Surrogate-model predictions

1. monoclinic HfO2 (space group P21/c), interstitial Mn paired with a N_i interstitial: estimated HSE06 (remark: shallow levels aren't counted) +5/+4 level relative to the VBM 1.09 eV